Estimates from a network trained on simulations for materials that may not exist (not simulated directly).

ML-r2SCAN+U run on triclinic Sr₂Rh₂NiF₁₂ (P-1, No. 2) finished: C33 = 88 GPa